1. MnRu3 (20-21) surface (P63/mmc, #194): ML-DFT-r2SCAN surface energy σ 2.68 J m-2
2. LiB2N2H11 (P21/c, #14): ML-r2SCAN+rVV10 electron effective mass 1.47 m_0
3. TiWO2(PO4)2 (C2/c, #15): ML-r2SCAN+U+rVV10 K0 71 GPa
4. Ta0.31Si0.29Mg0.21Ti0.19O1.945 glass: ML-DFT-r2SCAN (remark: a learned potential made the glass) per-atom formation energy -2.96 eV per atom